| formula | symmetry | case | theory | remark | transition level below conduction band (0/-1) [eV] |
|---|---|---|---|---|---|
| AgScO<sub>2</sub> | No. 166 | Cr incorporated on the Sc sublattice (Cr<sub>Sc</sub>) | ML-r2SCAN with HSE06 band edges | further charges may be stable | 0.34 |
| magnesium silicon arsenide (MgSiAs<sub>2</sub>) | No. 122 | antisite Mg on the Si sublattice (Mg<sub>Si</sub>) | ML-r2SCAN+rVV10 with HSE06 band edges | further charges may be stable | 1.53 |
| Cs<sub>4</sub>Mg<sub>2</sub>SnGe<sub>9</sub> | No. 1 | Sb incorporated on the Ge sublattice (Sb<sub>Ge</sub>) | ML-DFT-HSE06 | further charges may be stable | 0.33 |
| K<sub>3</sub>Rb<sub>3</sub>Pa<sub>2</sub>Be<sub>4</sub>O<sub>12</sub> | No. 2 | Co incorporated on the Be sublattice (Co<sub>Be</sub>) | ML-r2SCAN+rVV10 with HSE06 band edges | further charges may be stable | 0.77 |
| GeSiO<sub>4</sub> | No. 216 | H in an interstitial position (H<sub>i</sub>) | ML-DFT-HSE06 | further charges may be stable | 1.70 |
| zinc rhodium oxide spinel | - | Cl incorporated on the O sublattice (Cl<sub>O</sub>) | ML-DFT-HSE06 | further charges may be stable | 0.15 |
| In<sub>2</sub>SiO<sub>5</sub> | No. 36 | vacancy on the Si sublattice (V<sub>Si</sub>) | ML-r2SCAN with HSE06 band edges | further charges may be stable | 1.50 |
| WMoTe<sub>2</sub>Se<sub>2</sub> | No. 187 | As incorporated on the Se sublattice (As<sub>Se</sub>) | ML-r2SCAN+rVV10 with HSE06 band edges | further charges may be stable | 0.90 |
| yttrium iodide (YI<sub>3</sub>) | No. 148 | Zr incorporated on the Y sublattice (Zr<sub>Y</sub>) | ML-r2SCAN+rVV10 with HSE06 band edges | further charges may be stable | 0.60 |
| monoclinic Cu2MgSiTe3S | #8 | Pd dopant on a Mg site (Pd_Mg) | ML-r2SCAN+rVV10 with HSE06 band edges | further charges may be stable | 1.01 |
| selenium (Se) | No. 152 | substitutional N atom (N<sub>Se</sub>) | ML-DFT-HSE06 | further charges may be stable | 0.89 |
| C<sub>10</sub>H<sub>14</sub>Ni<sub>2</sub>ZnCl<sub>4</sub>N<sub>2</sub>O<sub>4</sub> | No. 2 | vacancy on the H sublattice (V<sub>H</sub>) | ML-DD-RSH-CAM | further charges may be stable | 1.80 |
| KNaTiF<sub>6</sub> | No. 216 | O incorporated on the F sublattice (O<sub>F</sub>) | ML-DFT-HSE06 | further charges may be stable | 3.28 |
| Gd<sub>9</sub>Y<sub>3</sub>Sc<sub>2</sub>PdO<sub>22</sub> | No. 1 | Mg incorporated on the Y sublattice (Mg<sub>Y</sub>) | ML-r2SCAN with HSE06 band edges | further charges may be stable | 2.67 |
| BAs3O8 | C2/c | S on As's site | ML-r2SCAN with HSE06 band edges | further charges may be stable | 2.09 |
| In2AlSb3 | I-4m2 | Mg on Al's site | ML-DD-RSH-CAM | further charges may be stable | 0.93 |
| ZnBe3Te4 | P-43m | Dy on Zn's site | ML-r2SCAN with HSE06 band edges | further charges may be stable; 4f levels left out | 0.22 |
| CuScO2 | P63/mmc | interstitial H | ML-r2SCAN with HSE06 band edges | further charges may be stable | 1.67 |
| 1:2 ordered perovskite barium magnesium niobate | - | Cl incorporated on the O sublattice (Cl<sub>O</sub>) | ML-DFT-HSE06 | further charges may be stable | 0.14 |
| Al4Ga2O9 | Pccn | Ti on Al's site | ML-r2SCAN with HSE06 band edges | further charges may be stable | 0.29 |
| Na<sub>5</sub>Nd<sub>4</sub>Si<sub>4</sub>O<sub>16</sub>F | No. 82 | Pt incorporated on the Si sublattice (Pt<sub>Si</sub>) | ML-r2SCAN with HSE06 band edges | further charges may be stable; 4f levels left out | 3.17 |
| orthorhombic silver gallium sulfide | - | Au incorporated on the S sublattice (Au<sub>S</sub>) | ML-DFT-HSE06 | further charges may be stable | 0.66 |
| Zn<sub>4</sub>TeS<sub>3</sub> | No. 160 | vacancy on the Zn sublattice (V<sub>Zn</sub>) | ML-r2SCAN with HSE06 band edges | further charges may be stable | 1.45 |
| Ba2GeTe2Se2 | P21/m | Sb on Te's site | ML-r2SCAN+rVV10 with HSE06 band edges | further charges may be stable | 0.70 |
| Sc<sub>2</sub>MgSiO<sub>6</sub> | No. 14 | N incorporated on the O sublattice (N<sub>O</sub>) | ML-r2SCAN with HSE06 band edges | further charges may be stable | 4.28 |
| Ba5TeSe4 | I-4m2 | K on Ba's site | ML-r2SCAN+rVV10 with HSE06 band edges | further charges may be stable | 2.24 |
| Ca<sub>3</sub>Al<sub>2</sub>Sb<sub>4</sub> | No. 64 | Si incorporated on the Sb sublattice (Si<sub>Sb</sub>) | ML-r2SCAN+rVV10 with HSE06 band edges | further charges may be stable | 0.80 |
| Hf2RhIrGe2 | Pm | Hf vacancy | ML-DFT-HSE06 | further charges may be stable | 0.91 |
| AlSiP3 | Pnma | C on P's site | ML-DFT-HSE06 | further charges may be stable | 0.79 |
| PdSeO3 | P21/m | interstitial H | ML-r2SCAN+rVV10 with HSE06 band edges | further charges may be stable | 1.15 |
| BaSb2Ga2O7 | R32 | C on Sb's site | ML-r2SCAN with HSE06 band edges | further charges may be stable | 1.98 |
| BaAs2O6 | C2/c | Se on As's site | ML-DFT-HSE06 | further charges may be stable | 1.82 |